{"compound": "silver", "space_group": "I41/amd, tetragonal", "system": "dilute Mo impurity", "method": "ML-r²SCAN", "solution energy E_sol (elemental solute reference) [eV]": 2.63}
{"compound": "gallium", "space_group": "P63/mmc, hexagonal", "system": "dilute Al impurity", "method": "ML-r²SCAN", "solution energy E_sol (elemental solute reference) [eV]": 0.27}
{"compound": "fcc palladium", "system": "dilute Ge impurity", "method": "ML-r²SCAN", "solution energy E_sol (elemental solute reference) [eV]": -1.45}
{"compound": "Zn", "space_group": "Fm-3m", "system": "dilute Al solute", "method": "ML-r²SCAN", "solution energy E_sol (elemental solute reference) [eV]": 0.05}
{"compound": "tin", "space_group": "Fd-3m, cubic", "system": "dilute Mn impurity", "method": "ML-r²SCAN", "solution energy E_sol (elemental solute reference) [eV]": 1.18}
{"compound": "indium", "space_group": "I4/mmm, tetragonal", "system": "dilute Ti impurity", "method": "ML-r²SCAN", "solution energy E_sol (elemental solute reference) [eV]": 0.28}
{"compound": "Au", "space_group": "Fm-3m", "system": "dilute Ti solute", "method": "ML-r²SCAN", "solution energy E_sol (elemental solute reference) [eV]": -1.16}
{"compound": "titanium", "space_group": "P63/mmc, hexagonal", "system": "dilute Cu impurity", "method": "ML-r²SCAN", "solution energy E_sol (elemental solute reference) [eV]": 0.38}
{"compound": "fcc copper", "system": "dilute Mo impurity", "method": "ML-r²SCAN", "solution energy E_sol (elemental solute reference) [eV]": 2.04}
{"compound": "Rh", "space_group": "Fm-3m", "system": "dilute Sc solute", "method": "ML-r²SCAN", "solution energy E_sol (elemental solute reference) [eV]": -2.36}
{"compound": "Sb", "space_group": "R-3m", "system": "dilute Ir solute", "method": "ML-r2SCAN+rVV10", "solution energy E_sol (elemental solute reference) [eV]": 0.82}
{"compound": "bcc tantalum", "system": "dilute Mn impurity", "method": "ML-r²SCAN", "solution energy E_sol (elemental solute reference) [eV]": 0.27}